Surrogate-model predictions

| crystal | method | remark | work of separation [J/m²] |
|---|---|---|---|
| Pnma ZrPtGe(100)/Fm-3m KH(100) interface | estimated r²SCAN+rVV10 | this method failed a lab check: work of separation | 1.2 |
| Pm-3m LuMg(100)/Fd-3m LaNi2(100) interface | estimated r²SCAN+rVV10 | - | 2.98 |
| R-3c Ni3C(11-23) on I4/mcm Fe2B(001) | estimated r²SCAN+rVV10 | - | 4.55 |
| Fm-3m Cu(110)/Pna2_1 ZnCl2(010) interface | estimated r²SCAN+rVV10 | this method failed a lab check: work of separation | 1.05 |
| Imm2 Cu2GeTe3(010)/Pm-3m ScAl3(100) interface | estimated r²SCAN+rVV10 | - | 1.27 |
| P6_3/mmc Ti(10-10)/Fm-3m InTe(111) interface | estimated r²SCAN+rVV10 | - | 2.91 |
| Im-3m W(100)/I-42d AgInSe2(110) interface | estimated r²SCAN+rVV10 | this method failed a lab check: work of separation | 2.5 |
| P-3m1 CaMg2As2(0001)/P-42_1m BaSe3(101) interface | estimated r²SCAN+rVV10 | - | 0.83 |